Machine-learning estimates for possibly hypothetical materials (not calculations)

Within ML-HSE06 with spin–orbit coupling, InAs/In0.5625Ga0.4375As0.125P0.875, coherently strained to (001)-oriented Ge (remark: this method failed a lab check) is found to have a conduction band lineup (second layer measured from the first layer) of 0.64 eV.